Estimated by a model fitted to DFT

compound; system; functional; binding energy (positive means attraction) for EF = Ev + Eg/2 [eV]
baddeleyite-type hafnium oxide; carbon–iodine defect pair (CO–IO); surrogate HSE06; 1.58